# A fitted model's guesses for known or invented materials (not calculations)

Calculations on Zn5Pd10Si16 [F-43m] with ML-r2SCAN, quasi-harmonic to first order yield a mean linear thermal expansion at 300 K by r2SCAN of 10.6 10⁻⁶/K.
Calculations on Hf$_{3}$Nb$_{18}$Sn$_{4}$C$_{2}$ [Immm, no. 71] with ML-r2SCAN, quasi-harmonic to first order yield a mean linear thermal expansion at 300 K by r2SCAN of 6.8 10⁻⁶/K.
With ML-r²SCAN, we obtain for Ba3SiTeSe4 [I4/mcm] a mean linear thermal expansion at 300 K of 20.0 ppm/K.
Calculations on Hf$_{11}$Ti$_{3}$Al$_{18}$Zn$_{3}$W$_{5}$ [C2/m, no. 12] with ML-r2SCAN, quasi-harmonic to first order yield a mean linear thermal expansion at 300 K by r2SCAN of 8.2 10⁻⁶/K.
Calculations on TaCo3 [P63/mmc] with ML-r²SCAN yield a mean linear thermal expansion at 300 K of 9.7 ppm/K.
With ML-r2SCAN+rVV10, quasi-harmonic to first order, we obtain for BaS$_{2}$ [C2/c, no. 15] a mean linear thermal expansion at 300 K by r2SCAN of 14.9 10⁻⁶/K.
With ML-r²SCAN, we obtain for LiInGe$_{3}$ [I$\bar{4}$, no. 82] a mean linear thermal expansion at 300 K of 12.3 ppm/K.
Calculations on LaAuSb [P3m1, no. 156] with ML-r²SCAN yield a mean linear thermal expansion at 300 K of 13.6 ppm/K.
With ML-r2SCAN, quasi-harmonic to first order, we obtain for ordered Mg$_{0.8}$Cd$_{0.2}$Se [I4/m, no. 87] a mean linear thermal expansion at 300 K by r2SCAN of 17.1 10⁻⁶/K.
With ML-r²SCAN, we obtain for TiTc3 [Pm-3m] a mean linear thermal expansion at 300 K of 6.7 ppm/K.
With ML-r2SCAN, quasi-harmonic to first order, we obtain for PtZr$_{6}$N$_{4}$ [Cmcm, no. 63] a mean linear thermal expansion at 300 K by r2SCAN of 6.9 10⁻⁶/K.
With ML-r²SCAN, we obtain for InS [Fm$\bar{3}$m, no. 225] a mean linear thermal expansion at 300 K of 21.9 ppm/K.